At the ML-DFT (r2SCAN) level, amorphous Sr53Y47 oxide (remark: a learned potential made the glass) shows a static dielectric constant of 15.4.

At the ML-DFT (r2SCAN) level, a-In–Te–Se (32 at.% In, 41 at.% Te and 27 at.% Se) (remark: a learned potential made the glass) shows a static dielectric constant of 21.9.